ML estimates for materials that may not exist:

| formula | space group | functional | result |
|---|---|---|---|
| Y3MgInRu | Imm2 | ML-r²SCAN | √⟨v_F²⟩ 3.40 ×10⁵ m/s |
| Sc3CSeF | P21/m, No. 11 | ML-r²SCAN | imaginary part of the interband dielectric function at 1.5 eV 5.36 |